Estimated by a model fitted to DFT

β-Si3N4, S at a N site beside C replacing a Si atom / ML-predicted HSE06 (remark: shallow levels aren't counted) / distance of the +1/0 level below the conduction band 2.65 eV
In0.5Ga0.5As, with In and Ga in alternate (001) planes (the real alloy is mostly random), diffusing Li interstitials in charge state +1 / ML-estimated HSE06 / migration barrier 0.47 eV
Hf0.5Zr0.5O2 in hafnia's polar orthorhombic form, with Hf and Zr in alternate (001) planes, Y-on-Zr substitution and a vacant Zr site on neighbouring sites / surrogate HSE06 / binding energy (positive if they attract) (Y_Zr(0) + v_Zr(0) → Y_Zr–v_Zr(0)) 0.87 eV
4H-SiC, complex of In on the C site and a Si_C substitution / estimated HSE06 / binding energy associated with In_C(+2) + Si_C(+1) → In_C–Si_C(+3) 0.72 eV
diamond cubic Si (space group Fd-3m), platinum at a silicon site next to a N_i interstitial / ML-estimated HSE06 (remark: shallow levels aren't counted) / +1/0 level relative to the VBM 0.34 eV
ZrSiO4 (space group I41/amd), single Mn atom replacing Si as a nearest neighbour of a single W atom replacing Zr / estimated HSE06 / binding energy of the -2 complex 0.62 eV
wurtzite ZnO, Ge_Zn substitutional defect and N occupying one O site on neighbouring sites / ML-predicted HSE06 / binding energy with the Fermi level at mid-gap 1.77 eV
hexagonal BN, nearest-neighbor pair of Ti in place of one B atom and an O atom occupying a N site / ML-estimated HSE06 / pair binding energy for a Fermi level at the conduction band's bottom 2.35 eV
zinc-blende GaAs, W_Ga substitution beside a Mo_Ga substitution / ML-HSE06 (remark: shallow levels aren't counted) / thermodynamic +3/+2 level above the valence band 0.06 eV
rutile SnO2, N_O-Ti_Sn pair / ML-estimated HSE06 / energy gain upon N_O(+4) + Ti_Sn(0) → N_O–Ti_Sn(+4) 0.74 eV
HfO2 (space group Pca21), B_Hf-Mg_Hf complex / surrogate HSE06 (remark: shallow levels aren't counted) / position of the 0/-1 level above the VBM 1.29 eV
corundum (Al2O3), C occupying one Al site in the first coordination shell of Sc on the Al sublattice / estimated HSE06 / binding energy (Fermi level at mid-gap) 0.57 eV
Ge, diffusing Si interstitials in the 0 charge state, diamond-cubic / ML-predicted HSE06 / migration barrier 0.66 eV
wurtzite AlN, S interstitial in charge state +2 / ML-estimated HSE06 / activation energy for migration 1.75 eV
CaF2 (space group Fm-3m), arsenic at a fluorine site next to interstitial nitrogen / ML-HSE06 / association energy for As_F(-2) + N_i(-1) → As_F–N_i(-3) -0.47 eV
monoclinic ZrO2, Te at an O site paired with a Zn_Zr substitution / estimated HSE06 / binding energy of the pair in charge state +4 4.07 eV